Machine-learning estimates (not simulated directly).

formula	space group	theory	density [g/cm³]
Th3IrTe2	C2/m	ML-r²SCAN+rVV10	10
Eu2MnCdTe2Pt2	P2/m, monoclinic	ML-r²SCAN+rVV10	9
Ca4Zr6O19	I23, cubic	ML-r²SCAN	4.2
Ba2YBi4Au3	Pm, monoclinic	ML-r²SCAN+rVV10	10
Ce6AmNpO16	R-3m	ML-r²SCAN+U	8.1
HfTiPt	Fmmm, orthorhombic	ML-r²SCAN	13
Sr4PdI4	C2/m, monoclinic	ML-r²SCAN+rVV10	4.4
Sr2MnNbV3O13	C2/m, monoclinic	ML-HSE	4.1